At the ML-r2SCAN level, amorphous Ge29Si6Te55S10 (remark: a learned potential made the glass) shows a static dielectric constant of 20.2.
According to ML-r2SCAN, amorphous (ZrO2)0.883(SnO2)0.102(La2O3)0.015 (remark: a learned potential made the glass) has a static dielectric constant of 22.8.
At the ML-r2SCAN level, amorphous As92Co8 oxide (remark: a learned potential made the glass) shows a static dielectric constant of 8.8.
According to ML-r2SCAN, amorphous Si37N28H15C20 at 2.176 g/cm³ (remark: a learned potential made the glass) has a static dielectric constant of 7.10.
According to ML-r2SCAN, amorphous (Bi2O3)0.58(In2O3)0.35(Al2O3)0.07 (remark: a learned potential made the glass) has a static dielectric constant of 21.2.
According to ML-r2SCAN, amorphous (Al2O3)0.37(HfO2)0.63 (remark: a learned potential made the glass) has a static dielectric constant of 13.6.
At the ML-r2SCAN level, amorphous Zr65Al35 oxide (remark: a learned potential made the glass) shows a static dielectric constant of 18.7.
According to ML-r2SCAN, amorphous (ZrO2)0.601(TiO2)0.306(Al2O3)0.093 (remark: a learned potential made the glass) has a static dielectric constant of 22.2.
According to ML-r2SCAN, amorphous Zr0.63Hf0.37O1.455N0.364 (remark: a learned potential made the glass) has a static dielectric constant of 24.9.
At the ML-r2SCAN level, amorphous Si86O14 (mass density 2.424 g cm⁻³) (remark: a learned potential made the glass) shows a static dielectric constant of 15.7.
At the ML-r2SCAN level, amorphous Nb27Si8Se65 (remark: a learned potential made the glass) shows a static dielectric constant of 12.8.
According to ML-r2SCAN, amorphous Si35C18N24H23 (at.%, mass density 2.212 g cm⁻³) (remark: a learned potential made the glass) has a static dielectric constant of 6.83.